Surrogate-model predictions

HfZrO4 (Pc), Ag on Hf's site next to Ga on Hf's site, an ordered alloy by estimated HSE06 (remark: shallow levels aren't counted) => (0/−) level's depth below the conduction band minimum 4.6 eV
beta-Si3N4, Ge–As complex (Ge_{Si}–As_{Si}) by ML-HSE06 (remark: shallow levels aren't counted) => (−/3−) level's depth below the conduction band minimum 0.74 eV
diamond-cubic Ge (Fd-3m), K–vacancy complex (K_{i}–V_{Ge}) by surrogate HSE06 (remark: shallow levels aren't counted) => (2−/3−) level's depth below the conduction band minimum 0.25 eV
monoclinic ZrO2, Si–P complex (Si_{Zr}–P_{O}) by ML-HSE06 (remark: shallow levels aren't counted) => (3+/−) level's depth below the conduction band minimum 2.38 eV
alpha-quartz GeO2, Sb–Hf complex (Sb_{Ge}–Hf_{Ge}) by surrogate HSE06 (remark: shallow levels aren't counted) => (+/0) level's depth below the conduction band minimum 0.92 eV
diamond cubic Si (Fd-3m), Na–Pd complex (Na_{i}–Pd_{Si}) by surrogate HSE06 (remark: shallow levels aren't counted) => (0/−) level's depth below the conduction band minimum 0.2 eV
monoclinic Ga2O3, Be–C complex (Be_{i}–C_{Ga}) by ML-estimated HSE06 (remark: shallow levels aren't counted) => (3+/+) level's depth below the conduction band minimum 0.96 eV
alpha-quartz SiO2 (P3221), B on Si's site next to P on O's site by ML-predicted HSE06 (remark: shallow levels aren't counted) => (0/−) level's depth below the conduction band minimum 3.02 eV
zinc-blende CdTe (F-43m), Nb–Br complex (Nb_{Cd}–Br_{Te}) by ML-estimated HSE06 (remark: shallow levels aren't counted) => (+/0) level's depth below the conduction band minimum 0.07 eV
wurtzite AlN (P63mc), O–Ti complex (O_{i}–Ti_{Al}) by ML-HSE06 (remark: shallow levels aren't counted) => (−/2−) level's depth below the conduction band minimum 0.75 eV
bixbyite In2O3 (Ia-3), Hf–Be complex (Hf_{In}–Be_{In}) by estimated HSE06 (remark: shallow levels aren't counted) => (+/0) level's depth below the conduction band minimum 1.78 eV
wurtzite ZnO (P63mc), Sn on Zn's site next to Zn on O's site by surrogate HSE06 (remark: shallow levels aren't counted) => (6+/4+) level's depth below the conduction band minimum 2.32 eV